Learned estimates of DFT results (not calculations)

When Zr2Ge2Mo5W3C2 (I4mm) is calculated with ML-r²SCAN, the plasma frequency is 3.57 eV.

When Hf9Fe10Co12Si12Ge2 (Pmmm) is calculated with ML-r²SCAN, the plasma frequency is 1.76 eV.

We ran ML-r²SCAN on La5FeSb3 (P63/mcm) and found that its plasma frequency is 1.90 eV.

We ran ML-r²SCAN on YCu11Si4Bi2 (P-3m1) and found that its plasma frequency is 4.41 eV.

When CuPt2Te4 (P2/m) is calculated with ML-r²SCAN, the plasma frequency is 2.35 eV.

We ran ML-r²SCAN on HfV4W (F-43m) and found that its plasma frequency is 3.12 eV.

We ran ML-r²SCAN on Pd2Sr2Sn (P4/mbm) and found that its plasma frequency is 3.67 eV.

When Zr2CuMg8 (P4/mmm) is calculated with ML-r²SCAN, the plasma frequency is 3.68 eV.

When ZrGa4Fe3Ni8 (P63/mmc) is calculated with ML-r²SCAN, the plasma frequency is 3.09 eV.

When FePd2 (Cmcm) is calculated with ML-r²SCAN, the plasma frequency is 5.57 eV.

We ran ML-r²SCAN on Sr4LaZn2Pt2Au (P-3m1) and found that its plasma frequency is 2.84 eV.

We ran ML-r²SCAN on YRhGaAl4 (P1) and found that its plasma frequency is 3.89 eV.

We ran ML-r²SCAN, from the Fermi surface on Hf3SiC2 (P63/mmc) and found that its mean plasma energy ħω_p is 4.84 eV.

When Ca5Mg35Al14Ga2 (C2) is calculated with ML-r²SCAN, the plasma frequency is 3.13 eV.

When PtAuSe4 (C2/m) is calculated with ML-r²SCAN+rVV10, the plasma frequency is 4.12 eV.

We ran ML-r²SCAN on Li2ZnGe (F-43m) and found that its plasma frequency is 1.53 eV.

When Sc3TcGa2 (P-3m1) is calculated with ML-r²SCAN, the plasma frequency is 3.09 eV.

We ran ML-r²SCAN on Ca2NbZn4Si4 (Immm) and found that its plasma frequency is 3.02 eV.

We ran ML-r²SCAN on Mg13Ga2P2IrRu4 (Pm) and found that its plasma frequency is 2.92 eV.

When Sc3Pt2AuZn3 (P-62m) is calculated with ML-r²SCAN, the plasma frequency is 4.05 eV.

When K24Li2ScTe3 (I4/mmm) is calculated with ML-r²SCAN, the plasma frequency is 2.54 eV.

When Hf6TaIn5 (Cmmm) is calculated with ML-r²SCAN, the plasma frequency is 2.79 eV.

We ran ML-r²SCAN on Ag3Cr2ZrSe6 (C2/m) and found that its plasma frequency is 0.99 eV.

We ran ML-r²SCAN on V13CrSn3Au5 (Fmmm) and found that its unscreened plasma frequency ω_p from the r²SCAN functional is 1.98 eV.